Machine-learning estimates, not calculations

formula & symmetry & case & method & remark & result \\
\hline
zinc-blende SiGe & F-43m & Ni on Si's site next to O on Si's site, an ordered alloy & surrogate HSE & - & E_bind ((Ni_Si-O_Si)[-] from Ni_Si[-] + O_Si[0], isolated defects minus complex) 0.67 eV \\
cubic ZnS & - & (Ca_Zn–Ca_Zn) defect complex & ML-estimated HSE & - & E_bind ((Ca_Zn-Ca_Zn)[0] from Ca_Zn[0] + Ca_Zn[0], isolated defects minus complex) -0.07 eV \\
rock-salt TiN & Fm-3m, cubic & vacancy-assisted diffusion of substitutional Te on Ti sites & ML-r²SCAN & - & migration barrier 4.06 eV \\
wurtzite GaN & P63mc, hexagonal & O interstitial migration, q=+2 & ML-r²SCAN & - & migration barrier 1.95 eV \\
2H-WSe2 & P63/mmc & vacancy of W next to interstitial F & ML-HSE & shallow levels aren't counted & (2-/-) double acceptor level above the valence band 0.99 eV \\
hexagonal BN & P63/mmc, hexagonal & Pt interstitial migration, q=+1 & ML-estimated HSE & - & migration barrier 0.41 eV \\
wurtzite ZnO & P63mc, hexagonal & (Sc_Zn–Se_O) defect complex & estimated HSE & - & E_bind (Fermi energy at the valence band edge, isolated defects minus complex) -0.52 eV \\
wurtzite AlN & P63mc & Be on Al's site next to La on Al's site & ML-predicted HSE & - & E_bind ((Be_Al-La_Al)[2+] from Be_Al[0] + La_Al[2+], isolated defects minus complex) 0.9 eV \\
monoclinic ZrO2 & - & (C_Zr–Se_O) defect complex & ML-predicted HSE & - & E_bind ((C_Zr-Se_O)[2-] from C_Zr[2-] + Se_O[0], isolated defects minus complex) 1.81 eV \\
diamond cubic Si & Fd-3m & Mg on Si's site next to interstitial Cr & ML-HSE & shallow levels aren't counted & (0/+) donor level above the valence band 0.42 eV \\
β-Ga2O3 & - & (Ni_Ga–S_O) defect complex & ML-predicted HSE & shallow levels aren't counted & (+/3+) transition level above the valence band 1.52 eV \\
Ge & Fd-3m & K migration by the interstitial mechanism, diamond-cubic, charge +1 & surrogate r²SCAN & - & migration barrier 1.34 eV \\